Q: What does ML-HSE06 give for Lu2Mg3Ge3O12 (Ia-3d, no. 230)?
A: The estimated VBM–CBM gap is 5.06 eV.

Q: What does ML-HSE06 give for Fr3Mn2O8 (P63/mmc)?
A: The estimated VBM–CBM gap is 0.09 eV.

Task: estimate the ML-HSE06 result for NbBaRbO4 (P-1, no. 2).
Answer: estimated VBM–CBM gap 5.79 eV

Q: What does ML-HSE06 give for NaGe3AsP2 (Amm2, no. 38)?
A: The estimated VBM–CBM gap is 1.44 eV.

Q: What does ML-HSE06 give for C2H6N8O3Pb (P21/c, no. 14)?
A: The estimated VBM–CBM gap is 4.64 eV.

Task: estimate the ML-HSE06 result for Ag3TeI (R3, no. 146).
Answer: estimated VBM–CBM gap 1.48 eV

Q: What does ML-HSE06 give for GdTe2 (Immm)?
A: The estimated VBM–CBM gap is 0.00 eV.

Task: estimate the ML-HSE06 result for Na5Cs4As3 (Immm, no. 71).
Answer: estimated VBM–CBM gap 0.85 eV

Q: What does ML-HSE06 give for Ni14Co3Cr5As6 (R-3m, no. 166)?
A: The estimated VBM–CBM gap is 0.00 eV.

Task: estimate the ML-HSE06 result for LaRb3F6 (C2/m, no. 12).
Answer: estimated VBM–CBM gap 7.90 eV

Task: estimate the ML-HSE06 result for Cr2Sr5N6 (C2/c, no. 15).
Answer: estimated VBM–CBM gap 1.47 eV

Task: estimate the ML-DD-r²SCANH with spin-orbit coupling result for Ga4Hf2NaAsSe8 (Cc, no. 9).
Answer: estimated VBM–CBM gap 1.47 eV

Q: What does ML-HSE06 give for Si6H10CuN2O6S (P-1, no. 2)?
A: The estimated VBM–CBM gap is 3.65 eV.

Task: estimate the ML-HSE06 result for HfGdO2N (Cmcm, no. 63).
Answer: estimated VBM–CBM gap 3.31 eV

Task: estimate the ML-HSE06 result for Sr7Si2S3 (P-1).
Answer: estimated VBM–CBM gap 0.57 eV

Q: What does ML-HSE06 give for CuCaS2 (P3m1)?
A: The estimated VBM–CBM gap is 0.00 eV.

Q: What does ML-HSE06 give for V2Ti3Cr3O16 (P1, no. 1)?
A: The estimated VBM–CBM gap is 1.64 eV.

Task: estimate the ML-HSE06 result for Mg2GeO3Cl2 (I4/m, no. 87).
Answer: estimated VBM–CBM gap 5.67 eV

Q: What does ML-HSE06 give for CdCr6Mg2O12 (P-1, no. 2)?
A: The estimated VBM–CBM gap is 3.72 eV.

Task: estimate the ML-HSE06 result for Sb4Te2Se (R-3m, no. 166).
Answer: estimated VBM–CBM gap 0.00 eV

Q: What does ML-HSE06 give for Ti2SrCaN4 (P4mm, no. 99)?
A: The estimated VBM–CBM gap is 1.81 eV.

Q: What does ML-HSE06 give for C15H18Cl2O (C2, no. 5)?
A: The estimated VBM–CBM gap is 4.82 eV.

Task: estimate the ML-HSE06+D3 result for Cd3ZnS3HSeI (P21/m, no. 11).
Answer: estimated VBM–CBM gap 2.44 eV

Task: estimate the ML-HSE06 result for Ga2La4AsN5 (P-1, no. 2).
Answer: estimated VBM–CBM gap 1.67 eV

Task: estimate the ML-HSE06 result for GaZn2CuS4 (Pmn21, no. 31).
Answer: estimated VBM–CBM gap 2.72 eV

Task: estimate the ML-GW (G0W0 from r²SCAN) result for NbBa2K3N4 (C2/c, no. 15).
Answer: estimated VBM–CBM gap 2.72 eV

Q: What does ML-HSE06 give for Fe3TiTc2Cu6O24 (P1, no. 1)?
A: The estimated VBM–CBM gap is 0.79 eV.

Task: estimate the ML-HSE06 result for TiAg2F8 (P4/ncc, no. 130).
Answer: estimated VBM–CBM gap 2.79 eV

Task: estimate the ML-HSE06 result for CuIn2AsTe2 (Cc).
Answer: estimated VBM–CBM gap 0.70 eV

Task: estimate the ML-HSE06 result for MgLa6Ge2Se14 (P3, no. 143).
Answer: estimated VBM–CBM gap 2.19 eV

Q: What does ML-HSE06 give for MgCa4O5 (C2/m, no. 12)?
A: The estimated VBM–CBM gap is 5.60 eV.

Q: What does ML-DD-r²SCANH give for Ba2TeRuO7 (P1, no. 1)?
A: The estimated VBM–CBM gap is 2.66 eV.